Approximate values from a learned model for materials that may not exist (not calculations)

Within ML-DFT (r2SCAN), Al₂O₃ covered by MgW (remark: a learned potential made the glass) is found to have an unrelaxed interfacial separation energy per unit area of 1.7 J/m2.
Within ML-r²SCAN+rVV10, a-Ge₂₂Te₃₄Ga₄₄ (remark: a learned potential made the glass) is found to have a formation energy per atom of -0.1 eV per atom.
VMgCs₂Cl₆ [P3̄m1] was studied in ML-r²SCAN+U+rVV10, where its average electron effective mass equals 10 m_e.
Within ML-r²SCAN with hybrid band edges, the interface between Ti₀.₇Ta₀.₃O₁.₅₆N₀.₃₉ and 4H-SiC (remark: a learned potential made the glass; this method failed a lab check) is found to have a conduction band offset (Ti₀.₇Ta₀.₃O₁.₅₆N₀.₃₉ minus 4H-SiC) of -0.6 eV.
PdNbN2 [R-3m] was studied in ML-DFT (r2SCAN), where its B_0 equals 233 GPa.
Within ML-r²SCAN+rVV10, amorphous In62Hf20Sn14Al4 oxide (remark: a learned potential made the glass) is found to have a formation energy per atom of -2.3 eV per atom.
Hg₄Rb₇KBr₇ClF₈ [P4̄] was studied in ML-r²SCAN+rVV10, where its m_h equals 5 m_e.
Within ML-DFT (PBEsol), Ga₂Pt₂Co [I4/mmm] is found to have a formation energy of -0.4 eV per atom.